Neural-network predictions for real and hypothetical materials

With ML-r2SCAN, we obtain for YPd4Si3 in No. 123 a reflectance at a wavelength of 650 nm of 64.6 %.
Calculations on Sc4V3Zn5Ir in No. 164 with ML-r2SCAN yield a reflectance at a wavelength of 650 nm of 55.2 %.
Calculations on Ba5LaAu4 in No. 12 with ML-r2SCAN yield a reflectance at a wavelength of 650 nm of 62.9 %.
With ML-r2SCAN, we obtain for Al3MnIr2 in P4/mmm a reflectance at a wavelength of 650 nm of 51.8 %.